Values estimated by a neural network for possibly hypothetical materials (not first-principles results)

Fe2TeSe4 [C2] by ML-r2SCAN+rVV10 (remark: without LO-TO splitting) → highest optical phonon frequency at Γ 263 cm^-1
SrBiO2(NO3) [Cm] by ML-r²SCAN (remark: without LO-TO splitting) → highest optical phonon frequency at Γ 1456 cm^-1
La2SbO [P4/nmm] by ML-r²SCAN (remark: without LO-TO splitting) → highest optical phonon frequency at Γ 358 cm^-1
LiLa4BH6C10O3 [P-1] by ML-r2SCAN+rVV10 (remark: without LO-TO splitting) → highest optical phonon frequency at Γ 2709 cm^-1
Ti2GaMn [P63/mmc] by ML-r²SCAN (remark: without LO-TO splitting) → highest optical phonon frequency at Γ 296 cm^-1
Zn3B7O13I [R3] by ML-r2SCAN+U (remark: without LO-TO splitting) → highest optical phonon frequency at Γ 1271 cm^-1
Rb2TlCa3F9 [P1] by ML-r²SCAN (remark: without LO-TO splitting) → highest optical phonon frequency at Γ 438 cm^-1
CaZnSnN2 [P21/c] by ML-r²SCAN (remark: without LO-TO splitting) → highest optical phonon frequency at Γ 597 cm^-1
strontium tantalum oxynitride (SrTaO2N) [Pmn21] by ML-r²SCAN (remark: without LO-TO splitting) → highest optical phonon frequency at Γ 963 cm^-1
K2HgGeSe4 [I-42m] by ML-HSEsol (remark: without LO-TO splitting) → highest optical phonon frequency at Γ 287 cm^-1
K2MnS2 [Ibam] by ML-r2SCAN+rVV10 (remark: without LO-TO splitting) → highest optical phonon frequency at Γ 308 cm^-1
hafnium tungstate (HfW2O8) [P-3m1] by ML-r2SCAN+rVV10 (remark: without LO-TO splitting) → highest optical phonon frequency at Γ 1043 cm^-1
K5Si2P7Au4 [I-4] by ML-r²SCAN (remark: without LO-TO splitting) → highest optical phonon frequency at Γ 492 cm^-1
Y3AlVTe7 [P63] by ML-r²SCAN (remark: without LO-TO splitting) → highest optical phonon frequency at Γ 332 cm^-1
NbCuSF [P1] by ML-r²SCAN (remark: without LO-TO splitting) → highest optical phonon frequency at Γ 466 cm^-1
D8m pentavanadium trisilicide by ML-r²SCAN (remark: without LO-TO splitting) → highest optical phonon frequency at Γ 521 cm^-1
C12H12AgN3O3S [P-1] by ML-r²SCAN (remark: without LO-TO splitting) → highest optical phonon frequency at Γ 3333 cm^-1
ordered SrTe0.5Se2.5 [Cm] by ML-r2SCAN+rVV10 (remark: without LO-TO splitting) → highest optical phonon frequency at Γ 224 cm^-1
Mn4Nb2O9 [P1] by ML-r2SCAN+U (remark: without LO-TO splitting) → highest optical phonon frequency at Γ 774 cm^-1
In2AlWO6 [R3] by ML-r2SCAN+U (remark: without LO-TO splitting) → highest optical phonon frequency at Γ 701 cm^-1
Hf3GeO8 [I-42m] by ML-r²SCAN (remark: without LO-TO splitting) → highest optical phonon frequency at Γ 771 cm^-1
MnCrGeO6 [P42nm] by ML-r2SCAN+U (remark: without LO-TO splitting) → highest optical phonon frequency at Γ 799 cm^-1
ScAlV2MoRh [R3] by ML-r²SCAN (remark: without LO-TO splitting) → highest optical phonon frequency at Γ 350 cm^-1
GaAlSeTe2 [Cmc21] by ML-r2SCAN+rVV10 (remark: without LO-TO splitting) → highest optical phonon frequency at Γ 371 cm^-1
Cs4K2Np3Cl18 [C2/m] by ML-r2SCAN+rVV10 (remark: without LO-TO splitting) → highest optical phonon frequency at Γ 304 cm^-1
Al2Se [R3m] by ML-r2SCAN+rVV10 (remark: without LO-TO splitting) → highest optical phonon frequency at Γ 386 cm^-1
NdAg2Cu2 [I4/mmm] by ML-r²SCAN (remark: without LO-TO splitting) → highest optical phonon frequency at Γ 197 cm^-1
PdCl2·H2O [Pnma] by ML-r²SCAN (remark: without LO-TO splitting) → highest optical phonon frequency at Γ 3775 cm^-1
AgRhSiS4 [Imma] by ML-r²SCAN (remark: without LO-TO splitting) → highest optical phonon frequency at Γ 458 cm^-1
MgFeVO4 [P41] by ML-r2SCAN+U (remark: without LO-TO splitting) → highest optical phonon frequency at Γ 687 cm^-1
SiMnO3 [R-3] by ML-r2SCAN+U (remark: without LO-TO splitting) → highest optical phonon frequency at Γ 811 cm^-1
NaReO2F4 [P-421m] by ML-r²SCAN (remark: without LO-TO splitting) → highest optical phonon frequency at Γ 1001 cm^-1